Output of a DFT surrogate for possibly hypothetical materials (not first-principles results):

With ML-RPBE, we obtain for a (10-10)-oriented trigonal Ti<sub>3</sub>NbGa<sub>2</sub>N<sub>2</sub> surface (space group P3m1) an energy of adsorption of NH<sub>2</sub> (GGA-RPBE) of -0.80 eV. Calculations on a LaIr<sub>5</sub>/6H-SiC (000-1) Schottky junction with ML-r²SCAN with HSE06 band edges (remark: this method failed a lab check) yield a Schottky barrier to the conduction band of 0.84 eV. Calculations on the amorphous Mg<sub>0.8</sub>Ga<sub>0.2</sub>O<sub>1.1</sub>/GaN interface with ML-r²SCAN with hybrid band edges (remark: a learned potential made the glass; this method failed a lab check) yield an electron tunneling barrier of 0.73 eV. With ML-r²SCAN+rVV10, we obtain for monolayer ZrS2 on Cd(0001) an unrelaxed interfacial cleavage energy of 0.59 J m⁻².